Estimated by a model fitted to DFT

LaSe (100) [Fm-3m]/TiB (001) [Pnma] stack by ML-r²SCAN+rVV10 => work of separation 1.99 J m-2
P42/mnm TaO2(100) on Fd-3m ScNi2(100) by ML-r²SCAN+rVV10 => work of separation 2.73 J m-2
Rh(111) on Zr-ended ZrB2(0001) (aluminium diboride structure) by ML-r²SCAN+rVV10 (remark: this method has passed no lab check, and failed one on pairs that react) => work of separation 5.75 J m-2
Ca(111) on ZrSi(210) (FeB structure) by ML-r²SCAN+rVV10 (remark: this method has passed no lab check, and failed one on pairs that react) => work of separation 1.8 J m-2
R32 Ni3Se2(10-11) on Fm-3m HfC(100) by ML-r²SCAN+rVV10 => work of separation 1.42 J m-2
ScB₂ (10-11) [P6/mmm]/HfSiO₄ (101) [I4₁/amd] stack by ML-r²SCAN+rVV10 (remark: this method failed a lab check: work of separation) => work of separation 1.7 J m-2
I4/mcm Zr2Ni(110) on R3m InSe(0001) by ML-r²SCAN+rVV10 (remark: this method failed a lab check: work of separation) => work of separation 2.19 J m-2
Pd (111) on NiSi (011) (MnP structure) by ML-r²SCAN+rVV10 (remark: this method has passed no lab check, and failed one on pairs that react) => work of separation 4.1 J m-2
C2/m Hf2Te(100) on Fm-3m Li2Se(111) by ML-r²SCAN+rVV10 (remark: this method failed a lab check: work of separation) => work of separation 0.59 J m-2
Al (111) [Fm-3m]/BaTiF₆ (11-20) [R-3m] stack by ML-r²SCAN+rVV10 (remark: this method failed a lab check: work of separation) => work of separation 0.43 J m-2
Cu₃Au (110) [Pm-3m]/Ti₂AlC (0001) [P6₃/mmc] stack by ML-r²SCAN+rVV10 => work of separation 4.01 J m-2
BiF₃ (100) [Pnma]/Bi₂Te₂Se (0001) [R-3m] stack by ML-r²SCAN+rVV10 => work of separation 0.31 J m-2
Cu (111) on ZrSi (210) (FeB structure) by ML-r²SCAN+rVV10 (remark: this method has passed no lab check, and failed one on pairs that react) => work of separation 2.85 J m-2
PtSi (100) [Pnma]/PtGe (001) [Pnma] stack by ML-r²SCAN+rVV10 => work of separation 3.24 J m-2
ScPt₃ (111) [Pm-3m]/Sb₂Te (0001) [P-3m1] stack by ML-r²SCAN+rVV10 => work of separation 1.81 J m-2
Si (111) [Fd-3m]/Dy₂O₂Te (101) [I4/mmm] stack by ML-r²SCAN+rVV10 => work of separation 1.37 J m-2
P6/mmm La10Si8O3(10-10) on Pm-3m YAg(100) by ML-r²SCAN+rVV10 => work of separation 1.92 J m-2
CuGaSe₂ (110) [I-42d]/Ca₃AsN (100) [Pnma] stack by ML-r²SCAN+rVV10 => work of separation 0.81 J m-2
PbTiO₃ (100) [Pm-3m]/Bi₂In₄S₉ (100) [P2₁/m] stack by ML-r²SCAN+rVV10 => work of separation 0.49 J m-2
VNi₃ (001) [I4/mmm]/Po (100) [Pm-3m] stack by ML-r²SCAN+rVV10 => work of separation 2.45 J m-2
CoSi₂ (111) [Fm-3m]/NaScO₂ (0001) [R-3m] stack by ML-r²SCAN+rVV10 (remark: this method failed a lab check: work of separation) => work of separation 0.77 J m-2
Cu (111) [Fm-3m]/NaF (100) [Fm-3m] stack by ML-r²SCAN+rVV10 (remark: this method failed a lab check: work of separation) => work of separation 0.38 J m-2
Pt (001) on MoB₂ (10−14) (rhombohedral MoB₂ structure) by ML-r²SCAN+rVV10 (remark: this method has passed no lab check, and failed one on pairs that react) => work of separation 4.39 J m-2
Fm-3m Rb2O(111) on F-43m CdS(110) by ML-r²SCAN+rVV10 => work of separation 0.38 J m-2